compound & symmetry & case & theory & formation energy [eV] \\
\hline
CoMg$_2$La$_6$N & I4/m & neutral V$_{\mathrm{N}}$ center, N-rich & ML-r2SCAN & 3.41 \\
Tl$_3$Cu & Pm-3m & neutral V$_{\mathrm{Cu}}$ center, Cu-rich & ML-r2SCAN & -0.34 \\